Surrogate-model predictions for materials that may not exist (not first-principles results)

With ML-DFT (r2SCAN), we obtain for trigonal Ta$_2$AsC$_2$ in No. 164 a bulk modulus of 179 GPa.